Approximate values: calculated results with some random noise added.

Approximate DFT (r2SCAN) | Mg in place of Al or Ga at the interface of Al0.25Ga0.75N on GaN(0001) (2.85×10¹⁴ per cm²) | partition energy E_part (in Al0.25Ga0.75N − in GaN) | about 0.14 eV
Property: energy on the Si site in the first atomic layer of Si0.75Ge0.25 relative to the main interface site; system: Zn substituting for Ge or Si at the Si0.75Ge0.25/Si(110) heterointerface (1.19×10¹⁴ cm⁻²) (remark: the alloy is an ordered stand-in); approximate DFT (r2SCAN) value: 0.03 eV.
We consider YLuO3/KTaO3 on KTaO3(001) (remark: this method failed a lab check: barrier for electrons), for which the approximate dielectric-dependent hybrid + SOC conduction band offset of KTaO3 with respect to YLuO3 is about -3.1 eV.
For the valence band offset of Sc2Te3 with respect to BaTiO3 of a Fddd Sc2Te3(001)/Amm2 BaTiO3(010) heterostructure, approximate r2SCAN+rVV10 with HSE06 band edges yields 3.0 eV.
For the Si0.75Ge0.25/Si(001) heterojunction with O incorporated interstitially at the interface (1.69×10¹⁴ cm⁻²) (remark: the alloy is an ordered stand-in; a nearly equal site gives another shift), approximate hybrid DFT (HSE06) gives the change in the band offsets of Si0.75Ge0.25 relative to Si as 0.08 eV.
For a system consisting of the Mg_Al-N_O complex in α-alumina, the approximate PBE0 complex binding energy for (Mg_Al–N_O)^{0} from Mg_Al^{1-} + N_O^{1+} (energy cost of separating the pair) is 0.66 eV.
The approximate DFT (r2SCAN) result for the Q (diffusion) of Pt-vacancy-assisted migration of Pt-site Al in fcc platinum is about 1.36 eV.
Checked the approximate hybrid DFT (HSE06) donor ionization energy (1+/0) for the La_Zr-Ti_Hf complex in HZO (Pc, no. 7, alloy in an ordered configuration) (remark: the host may rearrange around La_Zr–Ti_Hf(+1)) and got 4.6 eV.
Turning to the F_O-S_O complex in monoclinic hafnium oxide (P21/c, no. 14) (remark: F_O–S_O(+5) may not be converged; a level of F_O–S_O may be missing), the approximate hybrid DFT (HSE06) metastable transition level (5+/4+) above E_v amounts to 1.9 eV.
For a system consisting of interstitial Ti (Ti_i) diffusion in rutile germanium dioxide (q = +4) (remark: In r2SCAN a form with the displaced host atom further from the guest, or the host further rearranged, lies up to 0.3 eV below the lowest compact form), the approximate hybrid DFT (HSE06) migration energy (E_m) parallel to [0 0 1] is about 0.36 eV.
In the case of the Mg_Al-V_Al complex in rhombohedral lanthanum aluminate (R-3c, no. 167) (remark: the host may rearrange around Mg_Al–v_Al(0)), the metastable acceptor ionization energy (0/1−) from approximate DFT (r2SCAN) is 0.38 eV.
